Estimated by a model fitted to DFT

- film of orthorhombic PbCl₂(001) on cubic BP(100): ML-r²SCAN+rVV10 ideal work of separation 0.32 J/m2